LaPdPtAl (space group P-6m2) by ML-r²SCAN => modulus of elasticity in shear 35.5 GPa
amorphous Lu0.5Zr0.5O1.5N0.17–4H-SiC interface by ML-r2SCAN with hybrid band edges (remark: a learned potential made the glass; this method failed a lab check) => CBO (barrier for electrons) 0.17 eV
LiNiScF6 (space group No. 102) by ML-r2SCAN+U => predicted E_g 5.42 eV
ruthenium monosilicide (space group No. 221) by ML-GGA-PBEsol => predicted E_g 0.00 eV